an ML model of the study of adsorption in HSE06+D4 (starting from r2SCAN's structures) predicts that CaPd3O4(211) surface in Pm-3n, #223 has a HSE06-D4 adsorption energy of OH of -0.25 eV. ML-BEEF-vdW, on RPBE's structures predicts that the (10-1) surface of Li4Ti3 in Cm has a BEEF-vdW sulfur adsorption energy E_ads of -3.25 eV. ML-RPBE predicts that Cu2MgGeP4(010) surface in Pmn21, #31 has a RPBE adsorption energy of O of 0.43 eV. ML-RPBE gives the (210) surface of MgGa in Pnma an E_ads of CO (RPBE) of -0.28 eV. ML-RPBE gives the (011) surface of Pd2GaGe in P21 an E_ads of CO (RPBE) of -0.48 eV. an ML model of the study of adsorption in HSE06 (starting from r2SCAN's structures) gives Ti2GaC(0001) surface in P63/mmc, #194 an E_ads(H) from HSE06 of -1.62 eV. ML-r2SCAN meta-GGA predicts that HoCr6Se8(11-20) surface in R-3, #148 has an adsorption energy of OH calculated with the r²SCAN functional of -0.83 eV. ML-r2SCAN meta-GGA predicts that K2V6P3S6(110) surface in C2/m, #12 has a meta-GGA (r2SCAN) adsorption energy for *H of -0.15 eV. ML-r2SCAN meta-GGA gives Cu11Sb3(011) surface in Amm2, #38 a meta-GGA (r2SCAN) adsorption energy for *H of -0.44 eV. ML-RPBE gives G-phase Hf6Co16Ge7(100) surface an E_ads of CO (RPBE) of -2.32 eV. an ML model of the study of adsorption in HSE06+D4 (starting from r2SCAN's structures) predicts that Sc2Pd9Te(102) surface in P4/mmm, #123 has a H adsorption energy (HSE06+D4) of -0.91 eV. ML-RPBE gives Sr2Ga2Te5(10-2) surface in Cc, #9 a RPBE adsorption energy of H of 0.69 eV. an ML model of the study of adsorption in HSE06+D4 (starting from r2SCAN's structures) gives the (321) surface of Zr5AlMg2 in I4/mcm a S adsorption energy (HSE06+D4) of -3.88 eV. ML-RPBE predicts that LaRuZn2(010) surface in Cmcm, #63 has a RPBE adsorption energy of O of -1.50 eV. ML-RPBE gives Mg3Sn8H(0001) surface in R-3m, #166 an E_ads of OH (RPBE) of -0.40 eV. an ML model of the study of adsorption in HSE06+D4 (starting from r2SCAN's structures) gives Ni2Sn(010) surface in Pnma, #62 an O adsorption energy (HSE06+D4) of 0.75 eV. ML-RPBE predicts that Sc5Te4Se(40-1) surface in C2/m, #12 has a RPBE adsorption energy of S of -1.70 eV. an ML model of the study of adsorption in HSE06 (starting from r2SCAN's structures) predicts that BaPt2Sn2(001) surface in P21/m, #11 has an E_ads(H) from HSE06 of -0.31 eV. ML-RPBE predicts that ZnSnP14(101) surface in Pnma, #62 has a RPBE adsorption energy of N of 1.26 eV. ML-RPBE predicts that V2Ir5RuPt4(001) surface in C2/m, #12 has a RPBE adsorption energy of H of -0.21 eV. ML-RPBE predicts that La4Zn3Al(0001) surface in R-3m, #166 has a RPBE adsorption energy of H of -0.44 eV. ML-RPBE gives Sr6AuHg(112) surface in C2/m, #12 a RPBE adsorption energy of H of -0.50 eV. ML-BEEF-vdW, on RPBE's structures predicts that the (101) surface of Al7Zn10Sb12Rh14 in C2/m has a BEEF-vdW hydrogen adsorption energy E_ads of -0.24 eV. an ML model of the study of adsorption in HSE06 (starting from r2SCAN's structures) predicts that Pd5GeBi(103) surface in P4/mmm, #123 has an E_ads(O) from HSE06 of 1.42 eV. ML-RPBE gives Sc2InN(10-10) surface in P63/mmc, #194 a RPBE adsorption energy of O of -1.90 eV. an ML model of the study of adsorption in HSE06 (starting from r2SCAN's structures) gives MgTaNbO6(101) surface in Cm, #8 a HSE06 adsorption energy of NH3 of -1.37 eV. ML-RPBE gives Ta5Al2Sn(137) surface in Fmmm, #69 a RPBE adsorption energy of H of -0.99 eV. ML-RPBE gives Ga5Ni15Pd12(100) surface in P-1, #2 a RPBE adsorption energy of O of 0.62 eV. ML-RPBE predicts that the (0001) surface of Zr3B2CS2 in P3m1 has a RPBE adsorption energy of O of -0.66 eV. ML-r2SCAN meta-GGA predicts that the (102) surface of PdAgPt2 in P4/mmm has a meta-GGA (r2SCAN) adsorption energy for *H of -0.68 eV. ML-RPBE predicts that ScPtSi(101) surface in Pnma, #62 has a RPBE adsorption energy of H of -0.38 eV. ML-r2SCAN meta-GGA predicts that TiSnAs(001) surface in P4/nmm, #129 has a meta-GGA (r2SCAN) adsorption energy for *H of -0.11 eV.